At the ML-r2SCAN+rVV10 level, MgBaK2Sb2 (No. 26) shows a distance to the next conduction band of 0.5 eV.
At the ML-r2SCAN level, Cs2BiWO8V (No. 73) shows a distance to the next conduction band of 0.0 eV.
At the ML-r2SCAN level, Hf2OS3 (No. 12) shows a distance to the next conduction band of 0.2 eV.
According to ML-r2SCAN, LiCsSeS4 (No. 159) has a distance to the next conduction band of 0.3 eV.
At the ML-r2SCAN+rVV10 level, Ca3Tl2I8 (No. 12) shows a distance to the next conduction band of 0.1 eV.
At the ML-r2SCAN level, Ag2Na2As2S6 (No. 12) shows a distance to the next conduction band of 0.7 eV.
According to ML-r2SCAN, WSc2Sr3O9 (No. 71) has a distance to the next conduction band of 0.1 eV.
At the ML-r2SCAN+rVV10 level, Rb2SiSe3 (No. 12) shows a distance to the next conduction band of 0.7 eV.